Output of a DFT surrogate for real and hypothetical materials

With ML-DD-RSH-CAM, we obtain for a N atom occupying an O lattice site (N_O) in Ag1 C2 La1 O6 in C2/c (remark: further charges may be stable) a transition level above valence band (0/-1) of 3.7 eV. With ML-r²SCAN with HSE06 band edges, we obtain for an Ir atom occupying a Sr lattice site (Ir_Sr) in Ga1 Ge1 N1 Sr2 in P2_1/m (remark: further charges may be stable) a transition level above valence band (0/-1) of 0.2 eV. Calculations on Tb on Hf's site in Lu4Hf3O12 in P-1 with ML-DD-RSH-CAM (remark: further charges may be stable; 4f levels left out) yield a transition level above valence band (0/-1) of 1.9 eV. With ML-r²SCAN with HSE06 band edges, we obtain for a Li atom occupying a Zn lattice site (Li_Zn) in ZnGa2O4 (zinc gallate) in Imma (remark: further charges may be stable) a transition level above valence band (0/-1) of 0.8 eV.